These notes report only estimates from a machine-learned model of what the named methods would give, not calculations or measurements. Some random noise has been added.

For the Ta(110)/β-gallia-structured Al2O3(100) junction incorporating F at a dose of 4.6e14 cm^-2 (remark: not checked against measurements), the ML-estimated DFT (r2SCAN) work of separation after relaxation is 0.1 J m⁻².
For the relaxed separation work (lower of the values for leaving the impurity on the film or on the substrate) for the interface between Au(001) and Nb2C(01-12) containing an amount of B equivalent to 0.36 ML (remark: not checked against measurements), the ML-estimated DFT (r2SCAN) value is 3.08 J m⁻².
The ML-estimated r²SCAN+rVV10 result for the relaxed adhesion energy (work per area to split the interface, minimized over which surface keeps the impurity) of the Pt(001)/WO3(010) interface after the addition of 5.4e14 atoms/cm² of P (remark: this method failed a lab check: a work of adhesion's change between two substrates) is 0.7 J m⁻².
With exchange and correlation described by ML-estimated DFT (r2SCAN), the work of separation (relaxed, with the impurity staying on whichever surface gives the lower energy) for a film of In(101) on C-terminated W2C(110) with 6.3 atoms/nm² of Cl at the interface (remark: not checked against measurements) is 0.7 J m⁻².
Next is an interface holding 5.6e14 F atoms per square centimetre between Ni(001) and LiGaO2(010) (remark: not checked against measurements), where ML-estimated DFT (r2SCAN) puts the relaxed film-substrate work of separation at 1.2 J m⁻².
In the ML-estimated r²SCAN+rVV10 description of Pd(111) on NbN(001) with 6.2e14 C atoms per square centimetre between them (remark: this method has passed no lab check, and failed one on pairs that react), the relaxed separation energy per unit area is about 2.7 J m⁻².
We report the ML-estimated DFT (r2SCAN) relaxed separation energy per unit area for the Al(001)/C54-structured TiSi2(111) stack with 0.56 ML of Si between the layers (remark: not checked against measurements) as 1.2 J m⁻².
The ML-estimated r²SCAN+rVV10 result for the relaxed separation work (lower of the values for leaving the impurity on the film or on the substrate) of an overlayer of Mo(110) on La2O3(0001) with 1.4e15 atoms/cm² of Cr at the buried interface (remark: this method failed a lab check: a work of adhesion's change between two substrates) is 2.28 J m⁻².
For reference, the ML-estimated r²SCAN+rVV10 relaxed separation work (lower of the values for leaving the impurity on the film or on the substrate) for the Sn(100)/corundum-structured Al2O3(0001) stack with 1.0e15 O atoms per square centimetre between the layers (remark: this method failed a lab check: a work of adhesion's change between two substrates) is 1.5 J m⁻².
The ML-estimated r²SCAN+rVV10 functional places the relaxed work of separation (cost per unit area of detaching the film, with the impurity on the more favourable face) for an overlayer of Pt(111) on SnO2(101) with H at 0.59 monolayer coverage at the buried interface (remark: this method failed a lab check: a work of adhesion's change between two substrates) at 1.0 J m⁻².
Evaluating the separation energy per unit area (after relaxation, impurity kept on the side that minimizes the energy) for VC(001) coated with Bi(0001), with S at 1.83 monolayer coverage at the boundary (remark: this method has passed no lab check, and failed one on pairs that react) with ML-estimated r²SCAN+rVV10 gives 0.69 J m⁻².
In the ML-estimated r²SCAN+rVV10 description of Ca(001) deposited over 2.4 H atoms per square nanometre on ScB2(10-11) (remark: this method has passed no lab check, and failed one on pairs that react), the relaxed interfacial work of separation is 1.62 J m⁻².
For Zn(0001)/AlF3(11-20) with 3.6e14 B atoms per square centimetre between film and substrate (remark: not checked against measurements), ML-estimated DFT (r2SCAN) gives the work of adhesion (energy per area to part the interface into relaxed surfaces, leaving the impurity where the energy is lower) as 0.33 J m⁻².
The ML-estimated r²SCAN+rVV10 functional places the relaxed adhesion energy (work per area to split the interface, minimized over which surface keeps the impurity) for the Pd(111)/Ti-terminated TiB2(0001) boundary decorated with a sheet density of 5.4e14 N atoms per cm² (remark: this method has passed no lab check, and failed one on pairs that react) at 3.2 J m⁻².
The ML-estimated r²SCAN+rVV10 film-substrate work of separation (including relaxation, with the impurity remaining on the surface where it is more stable) for Cd(0001) bonded to B-terminated Mo2B(001) with F at 1/3 monolayer coverage in between (remark: this method has passed no lab check, and failed one on pairs that react) is about 1.4 J m⁻².
For reference, the ML-estimated r²SCAN+rVV10 impurity-modified work of separation for the Ni(111)/WO3(010) interface with an amount of Cl equivalent to 0.38 ML (remark: this method failed a lab check: a work of adhesion's change between two substrates) is about 0.4 J m⁻².
We report the ML-estimated DFT (r2SCAN) interfacial work of separation for the Cr(110)/TiB(101) interface after the addition of 8.6 N atoms per square nanometre (remark: not checked against measurements) as about 3.65 J m⁻².
